1. orthorhombic Be4 O8 Sn1 Zr1 in Cmmm: ML-DFT-r2SCAN Debye temperature from the first moment of the phonon density of states 966 K